ML estimates for possibly hypothetical materials (not calculations)

When SnHfN₂HBr (space group P1, No. 1) is calculated with ML-DFT-r2SCAN, the predicted energy gap is 2.14 eV. When Au₉Co₇Ga₅Nb₇Sr (space group Cmmm, No. 65) is calculated with ML-DFT-r2SCAN, the predicted energy gap is 0.00 eV. We ran ML-DFT-r2SCAN on Au₆AgAl₂Se (space group P-3m1, No. 164) and found that its predicted energy gap is 0.00 eV. When CdAg₂SiSe₄ (space group I-42m, No. 121) is calculated with ML-DFT-r2SCAN, the predicted energy gap is 0.75 eV. We ran ML-DFT-r2SCAN on GaY₂N₃ (space group C2/c, No. 15) and found that its predicted energy gap is 2.33 eV. When LaFP₂ (space group R-3m, No. 166) is calculated with ML-DFT-r2SCAN, the predicted energy gap is 0.07 eV. We ran ML-DFT-r2SCAN on Al₇Cu₈BO₁₆ (space group Pmn2₁, No. 31) and found that its predicted energy gap is 1.18 eV. We ran ML-r2SCAN+rVV10 on NaOsCl6 (space group P42/m) and found that its predicted energy gap is 1.23 eV. When ZnCaSeS (space group P3m1, No. 156) is calculated with ML-DFT-r2SCAN, the predicted energy gap is 2.12 eV. When CaGeP₂ (space group P4₁2₁2, No. 92) is calculated with ML-r2SCANh, the predicted energy gap is 1.69 eV. We ran ML-r2SCAN+U on NiCd₇Au₁₆O₃₂ (space group C2, No. 5) and found that its predicted energy gap is 1.15 eV. When CsCr₂O₄ (space group P1, No. 1) is calculated with ML-DFT-r2SCAN, the predicted energy gap is 0.50 eV.